Estimates for ideal, clean interfaces

formula; functional; remark; result
Ag3PO4(100) (P-43n) on top of BaO2(001) (I4/mmm); ML-r2SCAN+rVV10; -; work of interfacial separation 0.64 J m⁻²
P21/m Nb2Se3(10-1) on P41212 SiO2(001); ML-r2SCAN+rVV10; this method failed a lab check: work of separation; work of interfacial separation 1.3 J m⁻²
ErSb(100) (Fm-3m) on top of CrCl3(0001) (R-3); ML-r2SCAN+rVV10; this method failed a lab check: work of separation; work of interfacial separation 0.47 J m⁻²
Pb(001) in contact with rock salt-type VC(001); ML-r2SCAN+rVV10; this method has passed no lab check, and failed one on pairs that react; work of separation (WoS) 0.87 J m⁻²
TaC(100) (Fm-3m) on top of CaSe(100) (Fm-3m); ML-r2SCAN+rVV10; this method failed a lab check: work of separation; work of interfacial separation 0.61 J m⁻²
ZrSiS(001) (P4/nmm) on top of KCl(100) (Fm-3m); ML-r2SCAN+rVV10; this method failed a lab check: work of separation; work of interfacial separation 0.22 J m⁻²
Tc(10-10) (P63/mmc) on top of B6O(10-11) (R-3m); ML-r2SCAN+rVV10; this method failed a lab check: work of separation; work of interfacial separation 3.88 J m⁻²
Tl(10-10) (P63/mmc) on top of Li(110) (Im-3m); ML-r2SCAN+rVV10; -; work of interfacial separation 1.18 J m⁻²
TaN(100) (Fm-3m) on top of TmNiSb(100) (F-43m); ML-r2SCAN+rVV10; this method failed a lab check: work of separation; work of interfacial separation 2.06 J m⁻²
I41md TaAs(001) on P4/mbm Mo3B2(100); ML-r2SCAN+rVV10; -; work of interfacial separation 4.88 J m⁻²
Tc(10-10) (P63/mmc) on top of W5Si3(110) (I4/mcm); ML-r2SCAN+rVV10; -; work of interfacial separation 5.01 J m⁻²
ZrO2(101) (P42/nmc) on top of ScPtSb(110) (F-43m); ML-r2SCAN+rVV10; -; work of interfacial separation 1.46 J m⁻²
CoSi(110) (P213) on top of CuGaSe2(101) (I-42d); ML-r2SCAN+rVV10; this method failed a lab check: work of separation; work of interfacial separation 1.4 J m⁻²
Ta4AlC3(0001) (P63/mmc) on top of LiTl(111) (Pm-3m); ML-r2SCAN+rVV10; -; work of interfacial separation 2.42 J m⁻²
Y3Ge5(001) (Fdd2) on top of Pd(100) (Fm-3m); ML-r2SCAN+rVV10; -; work of interfacial separation 4.34 J m⁻²
TiAl(101) in contact with wolframite-type ZnWO4(010); ML-r2SCAN+rVV10; this method failed a lab check: a work of adhesion's change between two substrates; work of separation (WoS) 2 J m⁻²
Fe3Al(100) (Fm-3m) on top of MoO2(100) (P42/mnm); ML-r2SCAN+rVV10; -; work of interfacial separation 2.85 J m⁻²
Cs(100) (Im-3m) on top of InGaSb2(100) (P-4m2) [zincblende (110)]; ML-r2SCAN+rVV10; this method failed a lab check: work of separation; work of interfacial separation 0.91 J m⁻²
TbZn(111) (Pm-3m) on top of ZrB2(11-20) (P6/mmm); ML-r2SCAN+rVV10; -; work of interfacial separation 3.19 J m⁻²
I4/mmm Gd2BiO2(001) on Pm-3n V3Sn(100); ML-r2SCAN+rVV10; -; work of interfacial separation 2.83 J m⁻²
RuO2(110) (P42/mnm) on top of TmAu(110) (Pm-3m); ML-r2SCAN+rVV10; -; work of interfacial separation 3.8 J m⁻²
Cu2SnTe3(010) (Imm2) on top of HfMo2(110) (Fd-3m); ML-r2SCAN+rVV10; -; work of interfacial separation 2.85 J m⁻²
Pd3S(001) (Cmcm) on top of Y3Ge5(010) (Fdd2); ML-r2SCAN+rVV10; -; work of interfacial separation 2.98 J m⁻²
Cu(111) in contact with Sr-terminated cubic perovskite-type SrVO3(001); ML-r2SCAN+rVV10; this method has passed no lab check, and failed one on pairs that react; work of separation (WoS) 1.04 J m⁻²